Surrogate-model predictions:

When interstitial H in SnS (Pnma) is calculated with ML-r2SCAN+rVV10, against HSE06's band edges, the min(ET − EV, EC − ET) for the deepest defect level is 0.259 eV.
We ran ML-r2SCAN, against HSE06's band edges on Zn on Tm's site in Tm2Ti2O7 (C2/m) (remark: 4f levels left out) and found that its min(ET − EV, EC − ET) for the deepest defect level is 1.16 eV.
We ran ML-r2SCAN, against HSE06's band edges on Ga-site Li in GaAl3O6 (P-1, #2) and found that its min(ET − EV, EC − ET) for the deepest defect level is 2.65 eV.
When As-site Mn in RbAlAs2S5 (P1, #1) is calculated with ML-r2SCAN, against HSE06's band edges, the min(ET − EV, EC − ET) for the deepest defect level is 1.22 eV.
We ran ML-r2SCAN, against HSE06's band edges on O at an interstitial site in Ag2BeSiS4 (I-4, #82) and found that its min(ET − EV, EC − ET) for the deepest defect level is 1.19 eV.
When As-site Ge in MgZnSi2As4 (I-4, #82) is calculated with ML-r2SCAN, against HSE06's band edges, the min(ET − EV, EC − ET) for the deepest defect level is 0.71 eV.
When Co at an interstitial site in InGa3O6 (Pbca, #61) is calculated with ML-r2SCAN, against HSE06's band edges, the min(ET − EV, EC − ET) for the deepest defect level is 1.56 eV.
We ran ML-r2SCAN, against HSE06's band edges on Si-site Pd in CdSiN2 (Pna2_1, #33) and found that its min(ET − EV, EC − ET) for the deepest defect level is 1.17 eV.